Every entry in this file is a machine-learned estimate of what the listed functional would return, not a calculated or measured result. Some random noise has been added.

This section concerns the product of Co at an interstitial site falling into an empty As lattice site in zinc-blende AlAs, whose pair binding energy (neutral charge states, negative if unbound) in ML-HSE06 is 2.88 eV.
We report the ML-r2SCAN segregation energy (negative when the best interface site is more stable than a site inside the semiconductor) for an extra Nb atom between lattice sites at the buried interface of CaGe2-covered Si(111) (remark: an idealized interface) as about -0.3 eV.
At the ML-HSE06 level, the binding energy (separated minus paired, all defects neutral) for the first-neighbour pair formed by the Zr_i defect and substitutional Au in Ge (Fd-3m) is about 1.95 eV.
The entry for Ti-ended Ti2SnC(0001) (211 MAX structure) covered first with O impurities at 4.3e14 cm⁻² and then with TiAl(101) (remark: not checked against measurements) records the ML-r2SCAN film-substrate work of separation (including relaxation, with the impurity remaining on the surface where it is more stable) as about 2.9 J/m2.
What does ML-r2SCAN give for the interfacial segregation energy (energy at the preferred interface site, taking the semiconductor interior as zero) of Ta at an interstitial site at the interface of Ti2N (relaxed from COD 1100031) on Ge(111) (remark: an idealized interface)? -2.7 eV.
For a system consisting of Bi(0001) on YVO4(100) (zircon structure) with Al at 3.7 atoms per nm² where the two meet (remark: this method failed a lab check: a work of adhesion's change between two substrates), the ML-r2SCAN+rVV10 work of separation is 0.7 J/m².
In the case of the nearest-neighbour configuration of one Nb atom in an interstitial position and the Si-on-Ge substitution in germanium, the binding energy (cost of moving the two defects far apart, all species neutral) from ML-HSE06 is 0.4 eV.
Our ML-r2SCAN estimate of the segregation energy (best interface site versus semiconductor bulk, negative values favour pile-up) for the S_Si substitutional defect at the boundary between Si3Ge(001) and a film of amorphous Sc2O3 (remark: an idealized interface; a learned potential made the glass) is -1.8 eV.
Result for the nearest-neighbour pair of substitutional Zr on the Si site and Zr at a site normally held by Si in Si (remark: all defects neutral), ML-HSE06 level, pair binding energy: about 2.1 eV.
Next is Ca5Ge3 on SiGe(110) with a single Zn atom replacing Si at the interface (remark: an idealized interface), where ML-r2SCAN puts the interfacial segregation energy (energy at the preferred interface site, taking the semiconductor interior as zero) at -1.54 eV.
When interstitial Na where amorphous Al2Hf2O7 meets Si(001) (remark: an idealized interface; a learned potential made the glass) is treated with ML-r2SCAN, the energy of segregation (dopant at the optimal interface site minus dopant in the semiconductor) is -3.9 eV.
The ML-HSE06 functional places the interstitial binding energy (relative to the existing neutral cluster and a distant neutral interstitial, positive if bound) for a vacancy with two Be on neighbouring lattice sites in Ge (Fd-3m) with interstitial Mn attached at about 1.9 eV.
ML-r2SCAN+rVV10 predicts the impurity-modified work of separation for the Sr(001)/YSi(010) (CrB structure) stack with F at 2.4 atoms per nm² between the layers (remark: this method has passed no lab check, and failed one on pairs that react) to be 0.93 J/m2.
As for the In(101)/V-ended VB2(0001) (aluminium diboride structure) boundary decorated with an amount of C equivalent to 0.43 ML (remark: not checked against measurements), the relaxed separation work (lower of the values for leaving the impurity on the film or on the substrate) with ML-r2SCAN comes out at 2.1 J/m².
The short answer is that the ML-r2SCAN+rVV10 work of separation after relaxation for Re(0001) on Si3N4(0001) (β-silicon nitride structure) with B at an areal density of 4.0 nm^-2 where the two meet (remark: this method failed its lab check) is 3.8 J/m2.
The ML-r2SCAN data give the minimum segregation energy (interface minus semiconductor interior, at the most favourable site) for TaV2 on Si(110) with an interstitial Al atom at the interface (remark: an idealized interface) as about -2.91 eV.
